# Learned estimates of DFT results for materials that may not exist (not calculations)

Task: estimate the ML-r²SCAN+rVV10 with HSE06 band edges result for Bi(0001) on Sr-ended SrHfO3(101) (orthorhombic perovskite structure).
Answer: electron barrier 3.53 eV

Task: estimate the ML-HSE06 result for hexagonal Be4AgSbS7 (P63mc).
Answer: predicted band gap 1.23 eV

Task: estimate the ML-r²SCAN+rVV10 with HSE06 band edges result for Ce(001)/B$_{2}$O$_{3}$(01$\bar{1}$1).
Answer: electron barrier 2.43 eV

Task: estimate the ML-r²SCAN result for a neutral vacant O site (Va$_\text{O}$) in Gd$_{2}$MoO$_{3}$(SeO$_{3}$)$_{3}$ (P$\bar{1}$, triclinic) (in the oxygen-rich limit).
Answer: formation energy 2.54 eV

Task: estimate the ML model of the study of adsorption in HSE06 (starting from r²SCAN's structures) result for the (0001) surface of P3Tl2SeO (R3m).
Answer: adsorption energy of CO by HSE06 -0.04 eV

Task: estimate the ML-HSE06+SOC result for the interface of GaPSb (Sb fraction 0.625) with GaSb on GaAs(001) (remark: this method failed a lab check).
Answer: electron barrier from the first layer into the second -0.07 eV

Task: estimate the ML-HSE06 result for the (10$\bar{1}$2) face of NaMgRhF$_{6}$ (P$\bar{3}$1c, trigonal) (from the bulk band edges).
Answer: ionization potential 8.62 eV

Task: estimate the ML-HSE06 result for triclinic SrPbAl4O2(BO3)4 (P-1, #2).
Answer: predicted band gap 5.94 eV

Q: What does ML-HSEsol give for K$_{4}$MgPtS$_{4}$ (C2/m, monoclinic) (remark: without LO-TO splitting)?
A: The highest zone-center phonon frequency is 420 cm⁻¹.

Q: What does ML-r²SCAN with HSE06 band edges give for a RhSn$_{2}$ contact to F-terminated diamond(110) (remark: this method failed a lab check)?
A: The electron barrier is 0.77 eV.

Task: estimate the ML-r²SCAN result for RaPtV$_{2}$O$_{8}$ (P$\bar{3}$, trigonal).
Answer: hole mass 3.6 m_e

Q: What does ML-r²SCAN with HSE06's shift give for amorphous Hf$_{0.75}$Sc$_{0.15}$Si$_{0.1}$O$_{1.925}$ (remark: a learned potential made the glass; this method failed a lab check)?
A: The predicted Tauc gap is 5.56 eV.